# Values estimated by a neural network

We ran ML-DFT (r2SCAN) on Ti5BiSb3(21-30) [P6_3/mcm] and found that its WF is 4.1 eV.
We ran ML-r2SCAN+rVV10 on amorphous H42B18N31C9 at 2.358 g/cm³ (remark: a learned potential made the glass) and found that its energy of formation from the elements is -0.5 eV atom⁻¹.
When Pb2V3O9 [P-3m1] is calculated with ML-DFT (r2SCAN), the bulk modulus K is 133 GPa.
We ran ML-r2SCAN+rVV10 on a neutral Tl vacancy in Tl3PaSb3S8 [R-3m] (Tl-rich limit) and found that its formation energy is 0.4 eV.
When Y5TeWAuSe5 [I4/m] is calculated with ML-DFT (r2SCAN), the plasma frequency is 1.5 eV.
We ran an ML model of a learned potential on melt-quenched amorphous Te-As-Ge-La (40 at.% As, 10 at.% Ge and 5 at.% La, balance Te) and found that its dens. is 5.2 g/cm3.
We ran ML-DFT-PBEsol on the (11-20) surface of TiS [P-6m2] and found that its surface energy σ is 2.0 J/m2.
When Sr2Si11O24 [P1] is calculated with ML-r2SCAN+U, the E_f is -3.1 eV atom⁻¹.
We ran ML-DFT (r2SCAN) on iridium in ruthenium at 450 K and found that its grain-boundary segregation free energy ΔG_seg is -0.2 eV.
We ran ML-r2SCAN+rVV10 on Cs2Sr(10-11) [P6_3/mmc] and found that its WF is 2.1 eV.
When melt-quenched amorphous Ga-Si-Al-O (cation ratio Ga:Si:Al = 89:6:5) is calculated with ML-r2SCAN+rVV10 (remark: a learned potential made the glass), the dens. is 4.9 g/cm3.
We ran ML-DFT (r2SCAN) on cupric tungstate [C2/c] (remark: without LO-TO splitting) and found that its maximum zone-center phonon frequency (no LO-TO splitting) is 923 cm⁻¹.
We ran ML-r2SCAN+rVV10 with HSE06 band edges on cubic AlP(110) on a cubic SnTe(100) substrate and found that its valence band discontinuity ΔEv (positive if higher in AlP) is -1.5 eV.
We ran ML-r2SCAN+rVV10 on RbPb2Sn2 [I4/mmm] and found that its bulk modulus K is 32 GPa.
We ran ML-DFT (r2SCAN) on Ba3Mg4Ag2 [C2/m] and found that its E_f is -0.1 eV atom⁻¹.
We ran ML-r2SCAN with HSE06's shift on melt-quenched amorphous (Zr0.7Si0.16Hf0.14)O2 (remark: a learned potential made the glass; this method failed a lab check) and found that its estimated Tauc gap is 5.2 eV.
When Co(0001) deposited on anatase-type TiO2(001) is calculated with ML-r2SCAN+rVV10 with HSE06 band edges, the barrier height ΦBn is 0.3 eV.
We ran ML-r2SCAN+rVV10 with HSE06 band edges on cubic GeTe(100) on a cubic BeS(110) substrate, lattice match 3 and found that its valence band discontinuity ΔEv (positive if higher in GeTe) is 2.6 eV.
When Mg4Zr3Cu4Sb6O23 [P2_1/c] is calculated with ML-DFT (r2SCAN), the E_f is -2.1 eV atom⁻¹.
We ran ML-DFT (r2SCAN) on lanthanum strontium aluminate [P4_2/nmc] (temperature: 300) and found that its κL (avg., isotopically pure, 300 K, r2SCAN-BTE) is 7 W/(m·K).
When melt-quenched amorphous gallium zinc tin indium oxide (Ga0.36Zn0.25Sn0.23In0.16O1.49) is calculated with ML-DFT (r2SCAN) (remark: a learned potential made the glass), the static relative permittivity is 14.
We ran ML-DFT (r2SCAN) on V7Co(3 2 1) [Im-3m] and found that its surface energy σ is 2.9 J/m2.
When CaV3O8 [C2/m] is calculated with ML-DFT (r2SCAN), the effective mass of electrons is 2.4 mₑ.
When the (0001) surface of ZnTiN2 [R-3m] is calculated with ML-DFT (r2SCAN), the E_vac − E_VBM is 4.6 eV.